compound; space group; system; method; remark; result
DyTa₂Ga₄; I4/mmm, tetragonal; (105) face; ML-DFT-r2SCAN; -; electron work function 3.94 eV
InAs0.9375Sb0.0625/AlAs0.3125Sb0.6875 on In0.1875Al0.8125As0.8125Sb0.1875(001); -; -; ML-HSE06 + SOC; this method failed a lab check; CBO (second layer − the first layer) 1.00 eV
LaGa₃N₄; Cm, monoclinic; neutral Ga vacancy, Ga-rich limit; ML-DFT-r2SCAN; -; E_form 4.43 eV
AlGaN₂(000-1)–Ba interface; -; -; ML-r2SCAN with HSE06 band edges; this method failed a lab check; n-type barrier height 2.68 eV
GaMo₃N₅; Pna2₁, orthorhombic; -; ML-r2SCAN+rVV10; -; heat of formation -0.52 eV atom⁻¹
NbN12Sn3; P4/mmm; (114) surface; ML-RPBE; -; RPBE ΔE_ads(*H) -0.33 eV
Sc₁₀Ge₃Te₃; P-62m, hexagonal; -; ML-DFT-r2SCAN; -; bulk elastic modulus 81 GPa
Mg₄₂.₁Y₆.₃O₅₁.₆ glass; -; -; ML-r2SCAN+rVV10; a learned potential made the glass; E-modulus 121 GPa
Cs7SbTe2; P2/m; Te migration by the interstitial mechanism, path: the easiest; ML-HSE06 on a learned potential's paths; -; migration barrier 0.56 eV
CuBe₃GaO₅; R3m, rhombohedral; -; ML-DFT-HSE06; -; estimated energy band gap 3.59 eV
single-layer ZrSe₂/Nb(110) interface; -; -; ML-r2SCAN+rVV10; -; energy per unit area to separate the interface into unrelaxed slabs 2.16 J/m^2
HfSnSi₂O₇; C2, monoclinic; Zr substituting for Hf; ML-r2SCAN with HSE06 band edges; further charges may be stable; acceptor ionization energy (0/-) 3.24 eV
MgAg₄Sn; C2/m, monoclinic; (20-1) face; ML-DFT-r2SCAN; -; electron work function 4.24 eV
Sr₅La₃Mn₄W₄O₂₄; P1, triclinic; -; ML-DFT-HSE06; -; clamped-ion dielectric permittivity ε(∞) 4.79
4H-SiC(0001)–YZn₃ interface; -; -; ML-DFT-r2SCAN; -; interfacial energy γ 1.61 J/m^2
CsBS₂; P4₁, tetragonal; -; ML-DFT-r2SCAN; without LO-TO splitting; maximum zone-center phonon frequency (no LO-TO splitting) 977 cm-1